All values below are estimates from a machine-learned model of what the named method would give, not calculations or measurements. Some random noise has been added.

Here the defect-pair binding energy (all species neutral, positive for attraction) for a pair of adjacent defects in zinc-blende GaSb comprising one Ni atom in an interstitial position and the La-on-Ga substitution is given by surrogate HSE06 as 1.2 eV.
Surrogate HSE06 puts the pair binding energy (neutral charge states, negative if unbound) for one Pt atom in place of a host Ga atom immediately neighbouring one As atom in place of a host Ga atom in β-Ga2O3 at about 0.02 eV.
Here the binding energy (energy released when two neutral defects form a neutral pair) for the nearest-neighbour pair of substitutional N on the As site and a single C interstitial in zinc-blende GaAs is given by surrogate HSE06 as 2.4 eV.
For Cu substituting for Sn next to S at a site normally held by O in litharge-type SnO, surrogate HSE06 gives the binding energy (energy released when two neutral defects form a neutral pair) as 0.5 eV.
With surrogate HSE06, the defect-pair binding energy (all species neutral, positive for attraction) for N occupying one O site immediately neighbouring a single Sc interstitial in Ga2O3 is 3.2 eV.
The surrogate HSE06 association energy (energy released on pairing, with all species neutral) for the Hf_Mg substitutional defect directly beside one B atom in an interstitial position in MgO is about 2.6 eV.
The pair dissociation energy (energy needed to split the neutral pair into isolated neutral defects) for the 1NN complex of Ti on the W sublattice with Ni at an interstitial site in WS2 (P63/mmc), according to surrogate HSE06, is 1.9 eV.
In the case of the nearest-neighbour configuration of an extra Ru atom between lattice sites and Ni at an interstitial site in GaP (remark: all defects neutral), the pair binding energy from surrogate HSE06 is 0.9 eV.
Note that the surrogate HSE06 pair binding energy (energy of the isolated neutral defects minus that of the neutral pair) for substitutional C on the O site and Ga at a site normally held by Al in adjacent positions in the rhombohedral LaAlO3 lattice is 0.5 eV.
The association energy (energy released on pairing, with all species neutral) that surrogate HSE06 assigns to the product of an extra S atom between lattice sites falling into a vacant O site in BeO (P63mc) is about 10.5 eV.
With surrogate HSE06, the pairing energy (isolated neutral defects minus neutral pair, positive if bound) for an extra Pt atom between lattice sites paired with an extra Sc atom between lattice sites at nearest-neighbour distance in zinc-blende BAs is 1.7 eV.
Entry for ZnO (P63mc) containing an extra Sc atom between lattice sites and the Hf interstitial as nearest neighbours: surrogate HSE06 neutral-pair binding energy (positive when the pair is more stable than its separate neutral parts) = -0.4 eV.
When the Mn interstitial and one Nb atom in an interstitial position in adjacent positions in the GaAs lattice is treated with surrogate HSE06, the pair binding energy (neutral charge states, negative if unbound) is 1.82 eV.
The entry for an empty Ge lattice site in rutile GeO2 after capturing an extra Zn atom between lattice sites records the surrogate HSE06 binding energy (energy released when two neutral defects form a neutral pair) as about 9.31 eV.
[surrogate HSE06] The binding energy (cost of moving the two defects far apart, all species neutral) for rutile SnO2 with interstitial Cu sitting right next to C occupying one O site is 2.53 eV.
